Estimates, from a fitted model

# ML-estimated thermal conductivity k [W/m·K]; ML-estimated rigidity [GPa]; ML-estimated energy of formation [eV/atom]; ML-estimated Debye temperature [kelvins]
Ta2PdO6 = 7.0 81 -2.54 426
Li2In3P5S15 = 1.5 15.2 -0.62 234
KY0.98Er0.02F4 (#88) = 3.5 24.6 -4.02 344
Ce2Er2Fe2Ge2O13 = 2.9 61 -2.90 428
ordered Ge0.25Sn0.75S2 = 2.2 13.1 -0.48 207
AuSi2 = 16 48.5 -0.03 321
As3Pd = 11 44.7 -0.23 283
La3B2Cl3O6 (#176) = 2.8 35.5 -3.26 351
K11Zn2As5 = 1.1 7.8 -0.53 190
Sr2HoGaTe5 = 0.71 17.3 -1.40 182
Sr8Sn3Ge = 0.65 16.2 -0.64 201
Na3Nb3Br2O14 = 1.3 25.5 -1.79 341
Ca2Ge0.21Si0.79 = 1.3 23.8 -0.58 351
LaSe2AlO = 1.8 35.1 -2.32 270
Ca4.6Sr0.4Al2Sb6 = 1.3 25.5 -0.89 246
La6P10Nb6C9 = 8 64 -0.91 365
LaCd4B3O10 = 2.1 35.3 -2.28 355
Cs3Cr2Bi2P3S15 = 0.61 12.3 -0.77 194
PtP3 = 23 92 -0.57 435
CsTb0.92Ce0.08Se2 = 1.3 21.5 -1.99 198
Ca3NiTe5O14 = 1.5 25.5 -1.82 296
CaMg2Rh2 = 44 31.8 -0.40 293
Rb0.06K0.94F = 3.8 15.8 -2.94 317
GeCl2 = 1.6 9.1 -0.91 184
SrSe3 = 1.2 21.6 -1.15 215
As2PtCa = 8 33.3 -0.84 258
Cd0.51Ge0.49Te = 0.9 17.7 -0.29 174
EuPt2S3 = 3.1 32.1 -1.11 219
La3Te6Ge2 = 0.69 22.8 -1.22 202
K3Tl3Sb2Se6 = 0.49 9.2 -0.68 136
NdGa3Bi0.06B3.94O12 = 4.2 64 -2.68 546
Ag2In2Se3S = 0.64 14.2 -0.48 177